Learned estimates of DFT results for materials that may not exist (not calculations).

We ran ML-r2SCAN on SrHf7In2P2N10 [P2_1/c] and found that its ε_elec from r2SCAN is 9.
We ran ML-r2SCAN+U+rVV10 and HSE06 on Zr2Co2GeF16 [Cmc2_1] and found that its electronic dielectric constant is 2.2.
We ran ML-r2SCAN+rVV10 on rhombohedral Sb2Te3(0001) deposited on tetragonal Bi2O2Se(103) (remark: this method failed a lab check) and found that its W_sep is 0.4 J/m2.
We ran ML-HSE06 with spin–orbit coupling on Si0.4375Ge0.5625/GaAs on Si0.375Ge0.625(001) (remark: this method failed a lab check) and found that its ΔE_c (GaAs relative to Si0.4375Ge0.5625) is 0.1 eV.
We ran ML-r2SCAN+U+rVV10 on TlCaCeBr6 [P-31c] and found that its hole eff. mass is 23 m_0.
When the CoSi2(111)–1L-SnO interface is calculated with ML-r2SCAN+rVV10, the energy per unit area to separate the interface into unrelaxed slabs is 1.2 J/m2.
When amorphous hafnium zirconium lutetium silicon oxynitride (Hf0.58Zr0.16Lu0.14Si0.12O0.445N0.99) is calculated with ML-r2SCAN+rVV10 (remark: a learned potential made the glass), the mass density (ρ) is 8.7 g cm⁻³.
When Br substituting for Se (Br_Se) in Mo2SeS3 [P3m1] (under the most favorable growth conditions for the defect) is calculated with ML-r2SCAN+rVV10 with HSE06 band edges (remark: further charges may be stable), the defect formation energy with E_F halfway between the VBM and CBM is 0.9 eV.
When orthorhombic LaAsTe(001) contacted by cubic Fe(100) is calculated with ML-r2SCAN+rVV10 with HSE06 band edges (remark: this method failed a lab check), the electron injection barrier is 0.0 eV.
When Sc9TeAs6Se2 [Pc] is calculated with ML-r2SCAN, the rigidity modulus is 57 GPa.
We ran ML-r2SCAN+rVV10 with HSE06 band edges on interstitial H in GeS2 [I41/acd] (in the growth that favours it most) (remark: further charges may be stable) and found that its defect formation energy with E_F halfway between the VBM and CBM is 1.3 eV.
When V4MnGeB2 [I4/mcm] is calculated with ML-r2SCAN, the free-carrier plasma frequency is 2.4 eV.